These calculated values have been blurred a little, so none is exact.

Approximate HSE06 hybrid DFT puts the pairing energy (neutral pair from neutral constituents, positive means attraction) for Si on In's site next to Zn on Ga's site in CuAu-I ordered InGaAs2 (P-4m2, an ordered alloy) at about 0.99 eV.
Approximate dielectric-dependent hybrid with spin–orbit coupling puts the conduction band offset (LaScO3 relative to La0.5Y0.5InO3) for La0.5Y0.5InO3/LaScO3 on K0.5Ag0.5NbO3(001) (remark: this method failed a lab check: barrier for electrons) at about 1.0 eV.
Using approximate HSE06 hybrid DFT, we find that the (2+/1+) CTL below the CBM for Ag on Zn's site next to Si on Zn's site in wurtzite ZnO (P63mc) is about 1.92 eV.
The approximate HSE06 hybrid DFT data give the (4+/3+) CTL above the VBM for a La-for-Hf substitution neighboring a N-for-O substitution (La(Hf)–N(O)) in HfSiO4 (I41/amd) (remark: La_Hf–N_O(+4) may not be converged; the host may rearrange around La_Hf–N_O(+3); the host may rearrange around La_Hf–N_O(+4)) as about 1.2 eV.
Approximate r2SCAN meta-GGA predicts the segregation energy from bulk Si0.75Ge0.25 for In in place of Ge or Si at the interface of Si0.75Ge0.25 on Si(001) (1.69×10¹⁴ per cm²) (remark: the alloy is an ordered stand-in) to be about 0.0 eV.
Modelling In_Ge or In_Si at the Si0.75Ge0.25/Si(001) interface (incorporated dose: 1.69x10^14 at/cm2) (remark: the alloy is an ordered stand-in) with approximate r2SCAN meta-GGA, one finds that the segregation energy from bulk Si0.75Ge0.25 is 0.0 eV.
Going by approximate r2SCAN meta-GGA, the unrelaxed W_sep for crystalline TaTiN2 deposited on Al2O3, interfacial oxygen 7 nm⁻² (remark: a learned potential made the glass) should be 3.71 J/m2.
